Calculated results with some random noise added

compound; space group; system; functional; remark; result
monoclinic HfO2; P21/c; Ba_Hf-N_O pair; approximate HSE06; -; -1/-3 level below the conduction band minimum 2.8 eV
rock-salt MgO; -; complex of an interstitial H atom and an extra H atom between lattice sites at nearest-neighbour separation; approximate HSE06; -; E_C − ε(+2/0) 3.01 eV
β-Si3N4; -; H_i interstitial beside a Mg atom occupying a Si site; approximate HSE06; -; distance of the -1/-3 level below the conduction band 1.15 eV
HfZrO4; Pc; La on Hf's site, an ordered alloy; approximate HSE06; the host may rearrange around La_Hf(+1); distance of the +1/0 level below the conduction band 4.68 eV